ML-r2SCAN predicts that PrMgZn [Pnma] has a plasma energy of 2.91 eV.
ML-r2SCAN+rVV10 gives Tl(0001) on Si-ended RuSi(111) (caesium chloride structure) (remark: this method failed a lab check) a W_sep of 1.47 J m⁻².
ML-r2SCAN gives BiSnPd4Cd2 [R-3m, No. 166] a bulk modulus of 116 GPa.
ML-r2SCAN predicts that the (101) surface of Pr2Zn2ZrO7 [P-421m] (from the bulk band edges) (remark: 4f levels left out) has an ionization energy of 5.78 eV.
ML-r2SCAN with HSE06's shift predicts that amorphous Ge55Si14Se31 (remark: a learned potential made the glass; this method failed a lab check) has an estimated Tauc-plot optical bandgap of 0.73 eV.
an ML model of a learned potential predicts that amorphous Ge18Si19As17S37Se9 has a mass per unit volume of 2.94 g/cm³.
ML-r2SCAN predicts that a (1 1 0)-oriented surface of magnesium germanium arsenide [I-42d, No. 122] has an Ead of H using r²SCAN of 0.06 eV.
ML-r2SCAN predicts that Cr7ScN8 [Fm-3m, No. 225] has a shear modulus μ of 183 GPa.
ML-r2SCAN gives Sc/Rh site exchange in RhSc2Ac3O9 [P-3m1, No. 164] (charge: 0) a swap energy ΔE_swap for two nearby atoms of 0.32 eV.
an ML model of a dielectric-dependent hybrid + SOC gives a β-In0.25Ga1.75O3/β-In0.5Ga1.5O3 heterostructure on a (001) β-In0.25Sc1.75O3 substrate (remark: this method failed a lab check) a band offset VBM(β-In0.25Ga1.75O3) − VBM(β-In0.5Ga1.5O3) of -0.09 eV.
ML-r2SCAN+rVV10 gives SnCdAg2S4 [Pmn2_1, No. 31] a r2SCAN-BTE orientationally averaged lattice thermal conductivity at 300 K in the isotopically pure limit of 0.71 W/m·K.
ML-rev-vdW-DF2 predicts that Th3Al10In5 [P6322] has an estimated bandgap of 0.00 eV.
ML-r2SCAN predicts that Sn6TlZn7Cs3Sb10 [R3c, No. 161] (temperature: 300) has a r2SCAN-BTE orientationally averaged lattice thermal conductivity at 300 K in the isotopically pure limit of 0.41 W/m·K.
ML-HSE06 predicts that a (02-21)-oriented surface of gallium niobate [P3_121, No. 152] (from the bulk band edges) has an ionization energy of 9.49 eV.
ML-r2SCAN gives ZnNaAgP2O7 [P2_1/c, No. 14] an effective mass of electrons of 0.54 m0.
ML-r2SCAN predicts that largely disordered AgRe deposited on amorphous HfO2 (remark: a learned potential made the glass) has an unrelaxed W_sep of 0.90 J m⁻².
an ML model of a dielectric-dependent hybrid + SOC gives a CaZrO3/KNbO3 heterostructure on a (001) KNb0.5Sb0.5O3 substrate (remark: this method failed a lab check) a band offset VBM(CaZrO3) − VBM(KNbO3) of -0.44 eV.
ML-HSE06 gives V3TiB4 [Pmm2, No. 25] an estimated bandgap of 0.00 eV.
ML-r2SCAN+rVV10 with HSE06 band edges gives a film of ScPdSb (110) [F-43m] on CdS (10-10) [P6_3mc] a band offset VBM(ScPdSb) − VBM(CdS) of 2.12 eV.
ML-HSE06 + SOC predicts that an In0.25Ga0.75Sb/AlSb heterostructure on a (001) In0.875Al0.125As substrate (remark: this method failed a lab check) has a band offset VBM(In0.25Ga0.75Sb) − VBM(AlSb) of 0.54 eV.
ML-r2SCAN with HSE06 band edges predicts that Mg_Ga in GaMgKSe3 [Cm, No. 8] (growth conditions most conducive to defect formation) (remark: further charges may be stable) has a formation energy with the Fermi level at midgap of 0.05 eV.
ML-r2SCAN+rVV10 with HSE06 band edges gives Pd (111) [Fm-3m] deposited on K2SiF6 (111) [Fm-3m] (remark: this method failed a lab check) a ΦBn of 5.06 eV.
ML-r2SCAN predicts that the (01-18) surface of Ti2V5O4N3 [R-3m] has an electron work function of 3.00 eV.
ML-r2SCAN and HSE06 predicts that strontium hydrogen phosphate [P2_1/c, No. 14] has an ε∞ of 2.54.